Q: What does ML-r2SCAN+rVV10 with HSE06 band edges give for magnesium-site lithium (LiMg) in Cu2MgGeTe4 (#121) (remark: further charges may be stable)?
A: The (0/−) CTL above the VBM is 0.04 eV.

Task: estimate the ML-r2SCAN result for LiLa2AlO5 (P21/m).
Answer: incompressibility 126 GPa

Task: estimate the ML-r2SCAN+D3 result for a-S0.51Si0.37As0.12 (remark: a learned potential made the glass).
Answer: formation energy per atom -0.42 eV/atom

Q: What does ML-r2SCAN+rVV10 give for C18H32O22Y2 (#2)?
A: The formation energy from the elements is -0.96 eV/atom.

Task: estimate the ML-r2SCAN result for Rh with S in solid solution (550 K).
Answer: Gibbs free energy of grain boundary segregation -1.58 eV

Q: What does ML-PBEsol give for La6UIn2Pt2 (#148)?
A: The resistivity ρ at 300 K is 211 uOhm cm.

Q: What does ML-r2SCAN+rVV10 give for AcAl3Te6 (#130)?
A: The incompressibility is 28.0 GPa.

Task: estimate the ML-r2SCAN result for the (010) SiPN3 surface (#31).
Answer: E_surf 1.35 J m⁻²

Task: estimate the ML-r2SCAN+rVV10 with HSE06 band edges result for Li(110) on BaO-ended BaTiO3(001) (cubic perovskite structure).
Answer: electron Schottky barrier 0.14 eV

Q: What does ML-r2SCAN+rVV10 with HSE06 band edges give for olivine-type beryllium aluminate (100) on a cubic gallium arsenide (110) substrate?
A: The valence band offset Ev(film) − Ev(substrate) is -2.99 eV.

Q: What does ML-HSE06 give for amorphous Sr37Si36Al27 oxynitride with 37% N (remark: a learned potential made the glass)?
A: The predicted electronic gap counting tail states is 3.68 eV.

Task: estimate the ML-r2SCAN+rVV10 result for cubic ceria(111) on a stannite-type silver zinc tin sulfide (001) substrate (remark: this method failed a lab check).
Answer: W_sep 0.54 J m⁻²

Task: estimate the ML-r2SCAN with HSE06's shift result for a-Se0.65Nb0.13Te0.12Mg0.1 (remark: a learned potential made the glass; this method failed a lab check).
Answer: predicted Tauc gap 1.32 eV

Task: estimate the ML-r2SCAN result for amorphous aluminum oxynitride (AlO1.147N0.235) (remark: a learned potential made the glass).
Answer: formation energy per atom -2.73 eV/atom

Task: estimate the ML-HSE06 result for fluorine-site oxygen (OF) in BaHfF6 (#67) (remark: further charges may be stable).
Answer: (0/−) CTL above the VBM 3.91 eV

Task: estimate the ML-r2SCAN result for the (012) Zr4Ga2Fe4SiAg surface (#31).
Answer: E_surf 1.98 J m⁻²

Q: What does ML-r2SCAN+rVV10 give for a-Ta0.91Zr0.09Ox (remark: a learned potential made the glass)?
A: The formation energy per atom is -3.08 eV/atom.

Task: estimate the ML-r2SCAN result for Lu2Ru3Si5 (#128).
Answer: shear modulus 99 GPa

Q: What does ML-r2SCAN+D3 give for a-Se0.56S0.23Si0.09Ga0.07Sb0.05 (remark: a learned potential made the glass)?
A: The formation energy per atom is -0.21 eV/atom.

Q: What does ML-r2SCAN give for the (212) Sc12Ti5N18 surface (#2)?
A: The work function Φ is 2.81 eV.

Task: estimate the ML-r2SCAN result for Cs3MnO4 (P2/c).
Answer: effective mass of electrons 10.9 mₑ

Q: What does ML-r2SCAN+rVV10 give for a stack of two TeO2 monolayers (remark: this method failed a lab check)?
A: The work of separation W_sep is 0.448 J m⁻².

Task: estimate the ML-r2SCAN+rVV10 result for cubic potassium zinc fluoride (110) on an orthorhombic distrontium germanide (001) substrate (remark: this method failed a lab check).
Answer: W_sep 1.25 J m⁻²

Q: What does ML-HSE06 give for a-Se0.64As0.19Te0.17 (remark: a learned potential made the glass)?
A: The predicted bandgap without tail states is 1.80 eV.

Q: What does ML-r2SCAN give for the (100) surface of CaIrAs (P213)?
A: The DFT-r2SCAN OOH adsorption energy is 1.95 eV.

Q: What does ML-RPBE give for the (210) YZr2Ru3 surface (#123)?
A: The N adsorption energy (RPBE) is -1.33 eV.

Task: estimate the ML-r2SCAN result for Mg5TiRh6 (#65).
Answer: plasma energy ħω_p 5.46 eV

Q: What does ML-HSE06 give for C9H7I2U (#2)?
A: The predicted E_gap is 2.59 eV.

Task: estimate the ML-r2SCAN result for the (010) ZnAlF5 surface (#71) (from the bulk band edges).
Answer: ionization energy 9.57 eV

Q: What does ML-r2SCAN+rVV10 give for AgInSe2 (#122) (T = 300 K)?
A: The lattice thermal conductivity without isotope scattering is 0.66 W/m-K.

Q: What does ML-HSE06 give for MgRh2S4 (#227)?
A: The predicted E_gap is 2.05 eV.

Q: What does ML-r2SCAN+rVV10 with HSE06 band edges give for 1T-TaS2/1L molybdenum disulfide (remark: this method failed a lab check)?
A: The electron Schottky barrier is 1.06 eV.